Estimates for ideal, clean interfaces

Crystal & Functional & Remark & Work of interfacial separation [J/m²] \\
\hline
film of cubic HfMo2(110) on cubic HfIr3(110) & surrogate r²SCAN+rVV10 & - & 6.48 \\
Fm-3m HoS(100) on P63/mmc MoS2(0001) & surrogate r²SCAN+rVV10 & this method failed a lab check: work of separation & 0.89 \\
film of tetragonal Gd2BiO2(101) on trigonal La2O3(01-11) & surrogate r²SCAN+rVV10 & this method failed a lab check: work of separation & 1.75 \\
Fm-3m Ac(100) on P63/mmc MnSb(10-10) & surrogate r²SCAN+rVV10 & - & 1.99 \\
film of cubic CaF2(110) on tetragonal CuAlSe2(110) & surrogate r²SCAN+rVV10 & - & 0.95 \\
film of cubic DyH2(111) on cubic TbHg(111) & surrogate r²SCAN+rVV10 & - & 1.63 \\
film of hexagonal SrAg5(0001) on cubic Li2Se(111) & surrogate r²SCAN+rVV10 & this method failed a lab check: work of separation & 0.54 \\
P63/mmc WSe2(0001) on I-42m Cu2HgGeS4(103) & surrogate r²SCAN+rVV10 & - & 0.29 \\